Estimated by a model fitted to DFT

| formula | symmetry | system | method | remark | transition level above valence band (+2/+1) [eV] |
|---|---|---|---|---|---|
| monoclinic hafnium oxide | P21/c | manganese-tin pair (Mn_i–Sn_Hf) | surrogate HSE06 hybrid DFT | shallow levels aren't counted | 2.74 |